These calculated values have been blurred a little, so none is exact.

Note that the approximate r2SCAN+rVV10 with HSE06 band edges barrier height for electrons going from CdI2 to In2Se3-oct for a bilayer with In2Se3-oct on top of CdI2 is about -1.8 eV.
The entry for the tetragonal Nb5Si3 (110)/monoclinic Lu2SiO5 (11-1) contact (remark: this method failed a lab check: a barrier's change between two metals on one substrate) records the approximate r2SCAN+rVV10 with HSE06 band edges n-SBH as 1.8 eV.
Using approximate r2SCAN+rVV10 with HSE06 band edges, we find that the barrier height for holes going from HfS2 to PbBi2Te4 for PbBi2Te4 on HfS2 (remark: this method failed a lab check: barrier for holes) is about -1.46 eV.
In this work, the metastable trap level Et − Ev (+/0) for a defect pair of a carbon atom occupying a nitrogen lattice site and a cadmium atom occupying a gallium lattice site (C_N–Cd_Ga) in GaN at the approximate HSE level is 0.5 eV.
The value we adopt for the approximate HSE 3D migration barrier of Si migration by the vacancy mechanism in GaP (F-43m, zinc-blende, on Ga's site, paired with a vacancy of Ga, charge -2) is 2.8 eV.
[approximate r2SCAN+rVV10 with HSE06 band edges] The barrier height for holes going from ZrNBr to BiBrTe for BiBrTe on ZrNBr (remark: this method failed a lab check: barrier for holes) is about -1.22 eV.
When a Σ19(116) grain boundary in W with Cl for its roomy atom is treated with approximate HSE06 (Ansatz, on a learned potential's structure, mesh ang: 24), the energy of segregation per defect is -3.1 eV.
Turning to a vacancy of O next to a vacancy of O in β-Ga2O3 (C2/m), the approximate PBE0 binding energy Eb (positive if bound) for V_O^0 + V_O^0 -> (V_O–V_O)^0 amounts to about 0.0 eV.
System: a defect pair of a lithium atom occupying a gallium lattice site and an oxygen-site vacancy (Li_Ga–V_O) in beta-Ga2O3 (C2/m); functional: approximate HSE; binding energy Eb (positive if bound) for Li_Ga^2- + V_O^0 -> (Li_Ga–V_O)^2-: 1.26 eV.
For Bi_Ge or Bi_Si at the Si0.5Ge0.5/Ge(001) heterointerface (1.55×10¹⁴ per cm²) (remark: the alloy is an ordered stand-in), the energy for Ge-site substitution in the sixth atomic plane of Ge with respect to the main interfacial site expected from approximate r²SCAN is 0.10 eV.
Density functional theory with approximate r²SCAN puts the highest transition-state energy among solute hops for migration of the F_O–V_O pair in zircon-type ZrSiO4 (I4_1/amd, 3+ charge state) (remark: The r2SCAN search in 324 sites also met a path whose top is at only about 2.3 eV) at 3.01 eV.
In approximate r2SCAN (VASP, on a learned potential's structure, grain ang: 15, mesh ang: 45), the energy of segregation per defect associated with W Σ3(112) with Si_W at the tight GB site (2× cell) is -0.21 eV.
The approximate r2SCAN+rVV10 with HSE06 band edges result for the barrier height for electrons going from phosphorene to Bi2Te3 of Bi2Te3 on phosphorene is about -1.39 eV.
Within approximate r²SCAN, the barrier to migration along the (1 0 0) plane for Ni_i migration in monoclinic HfO2 (P2_1/c, 2+ charge state) (remark: At the highest saddle the closed shell isn't the lowest electronic state; If the spin changes on the way, to 2 unpaired electrons, the barrier in r2SCAN could be as low as 3.27 eV; If the spin changes on the way, to 2 unpaired electrons, the barrier in HSE06 could be as low as 3.10 eV) comes to about 3.89 eV.
Next is Li on Al's site next to Li on Al's site in wurtzite AlN (P63mc) (remark: the host may rearrange around Li_Al–Li_Al(0); Li_Al–Li_Al can rearrange into a lower defect), where approximate r²SCAN puts the binding energy Eb (positive if bound) for Li_Al^0 + Li_Al^0 -> (Li_Al–Li_Al)^0 at 0.6 eV.
The approximate HSE result for the metastable trap depth Ec − Et (-/2-) of a defect pair of a phosphorus atom occupying a silicon lattice site and a phosphorus atom occupying a silicon lattice site (P_Si–P_Si) in hafnon (HfSiO4) is about 1.69 eV.
